Estimates for ideal, clean interfaces

At the ML-r2SCAN+rVV10 level, the ZnS (110) (F-43m)/Li<sub>3</sub>Sb (110) (Fm-3m) interface shows an interface separation energy of 0.74 J/m^2.

At the ML-r2SCAN+rVV10 level, the Sr<sub>3</sub>BiN (110) (Pm-3m)/RbTbS<sub>2</sub> (10-14) (R-3m) interface shows an interface separation energy of 0.74 J/m^2.

At the ML-r2SCAN+rVV10 level, Fddd Ag2SO4(001) on R-3m Ba3As2O8(0001) shows an interface separation energy of 0.6 J/m^2.

At the ML-r2SCAN+rVV10 level, the La (110) (Fm-3m)/Ru (10-11) (P6<sub>3</sub>/mmc) interface shows an interface separation energy of 3.71 J/m^2.

At the ML-r2SCAN+rVV10 level, the Mo (110) (Im-3m)/CsPbCl<sub>3</sub> (110) (Pm-3m) interface (remark: this method failed a lab check: work of separation) shows an interface separation energy of 1.2 J/m^2.

At the ML-r2SCAN+rVV10 level, Pd (111) in contact with Si-terminated Mo<sub>5</sub>Si<sub>3</sub> (110) (remark: this method has passed no lab check, and failed one on pairs that react) shows a work of interfacial separation per unit area of 4.2 J/m^2.

According to ML-r2SCAN+rVV10, the ZnTe (111)B (F-43m)/MoSe<sub>2</sub> (0001) (P6<sub>3</sub>/mmc) interface has an interface separation energy of 0.23 J/m^2.

According to ML-r2SCAN+rVV10, Fm-3m LaSb(100) on Fm-3m KBr(100) (remark: this method failed a lab check: work of separation) has an interface separation energy of 0.55 J/m^2.